Ba1 Mo1 O5 Zn1 (C2/c, no. 15) | ML-r2SCAN + spin-orbit coupling | r2SCAN gap with the coupling 2.26 eV
Ce1 Mg2 Pb2 S6 (C2/m, no. 12) | ML-r2SCAN + spin-orbit coupling | r2SCAN gap with the coupling 0.63 eV
Li2 Mg1 P2 S6 (P2_1/c, no. 14) | ML-r2SCAN + spin-orbit coupling | r2SCAN gap with the coupling 3.40 eV
Ge1 O1 S3 Sn3 (Cmme, no. 67) | ML-r2SCAN + spin-orbit coupling | r2SCAN gap with the coupling 0.92 eV
C11H6Br2FPd (P-1, no. 2) | ML-r2SCAN + spin-orbit coupling | r2SCAN gap with the coupling 1.54 eV
LaYGa2O6 (Pmc21) | ML-r2SCAN + spin-orbit coupling | r2SCAN gap with the coupling 4.46 eV
In2 K2 Se6 Zr1 (C2/m, no. 12) | ML-r2SCAN + spin-orbit coupling | r2SCAN gap with the coupling 1.46 eV
Cl5 Cs2 I1 Pd1 (I4mm, no. 107) | ML-r2SCAN + spin-orbit coupling | r2SCAN gap with the coupling 0.60 eV